Sr4Ga6O13 [I-43m], (110) surface
functional: ML-r2SCAN
E$_{surf}$: 1.1 J/m²

VO$_{5}$P [Pnma], (210) surface
functional: ML-r2SCAN
E$_{surf}$: 0.7 J/m²